These calculated values have been blurred a little, so none is exact

Within approximate HSE06, an O_{P}-Si_{Ga} pair in cubic GaP is found to have an ε(2+/0) − E_v of 0.92 eV.
A C_{Si}-P_{Ge} pair in zinc-blende SiGe (ordered alloy structure) was studied in approximate HSE06 (remark: C_Si–P_Ge(+1) can rearrange into a lower defect; C_Si–P_Ge(0) can rearrange into a lower defect), where its ε(+/0) − E_v equals -0.03 eV.
A Bi_{Ge}-C_{Ge} pair in diamond-cubic Ge (space group Fd-3m, no. 227) was studied in approximate HSE06, where its association energy (positive if bound) for neutral defects equals 0.42 eV.
A Si_{Ga}-V_{Ga} pair in ZB GaAs was studied in approximate HSE06 (remark: v_Ga can rearrange into a lower defect), where its association energy (positive if bound) for Si_{Ga}^{+} + V_{Ga}^{-} ⇌ (Si_{Ga}-V_{Ga})^{0} equals 0.55 eV.
Within approximate HSE06, a P_{S}-V_{S} pair in 2H-MoS2 (remark: P_S–v_S(-3) has its parts in two layers) is found to have an association energy (positive if bound) for Fermi level at the conduction band minimum of 0.32 eV.
N on O's site next to Si on Al's site in θ-Al2O3 (space group C2/m) was studied in approximate HSE06, where its association energy (positive if bound) for Fermi level at the conduction band minimum equals 0.58 eV.
A Lu_{Hf}-Ti_{Hf} pair in monoclinic HfO2 was studied in approximate HSE06, where its association energy (positive if bound) for Lu_{Hf}^{0} + Ti_{Hf}^{0} ⇌ (Lu_{Hf}-Ti_{Hf})^{0} equals 0.38 eV.
A Li_{Ga}-F_{i} pair in wurtzite GaN was studied in approximate HSE06 (remark: Li_Ga–F_i(0) can rearrange into a lower defect; Li_Ga–F_i can rearrange into a lower defect; F_i can rearrange into a lower defect), where its association energy (positive if bound) for neutral defects equals 2 eV.
Within approximate HSE06, P on C's site next to Sn on C's site in C (space group Fd-3m) is found to have an association energy (positive if bound) for P_{C}^{+} + Sn_{C}^{0} ⇌ (P_{C}-Sn_{C})^{+} of -2.48 eV.
Within approximate r2SCAN, interstitial Cl diffusion in rutile GeO2 (1+ charge state) is found to have a ΔE_m ([0 0 1] direction) of 0.68 eV.
Within approximate HSE06, interstitial Mg diffusion in tetragonal TiSrO3 (2+ charge state) is found to have a 3D migration barrier of 0.81 eV.
Ga on Hf's site next to La on Hf's site in HfZrO4 (space group Pc) (an ordered alloy) was studied in approximate HSE06 (remark: the host may rearrange around Ga_Hf–La_Hf(+1); a lower state of Ga_Hf–La_Hf(+1) may be missing; the host may rearrange around Ga_Hf(+1); the host may rearrange around La_Hf(+2)), where its association energy (positive if bound) for Fermi level at the host's own trapped hole's level equals 1.29 eV.
Within approximate HSE06, P on Si's site next to Si on N's site in β-Si3N4 (space group P63/m) (remark: some electrons of P_Si–Si_N(-3) may be the host's own; P_Si–Si_N can rearrange into a lower defect) is found to have an association energy (positive if bound) for P_{Si}^{2-} + Si_{N}^{-} ⇌ (P_{Si}-Si_{N})^{3-} of 3.39 eV.
An Al_{B}-Al_{B} pair in h-BN was studied in approximate HSE06 (remark: Al_B–Al_B(0) has rearranged away from the named sites), where its association energy (positive if bound) for Fermi level in the middle of the gap equals 0.69 eV.
A V_{N}-H_{i} pair in Si2N2O (space group Cmc2_1, no. 36) was studied in approximate HSE06 (remark: v_N–H_i(0) can rearrange into a lower defect; v_N–H_i can rearrange into a lower defect), where its ε(0/2-) − E_v equals 5.33 eV.
Within approximate HSE06, a B_{Si}-P_{Si} pair in 3C-SiC is found to have an association energy (positive if bound) for Fermi level at the valence band maximum of 0.34 eV.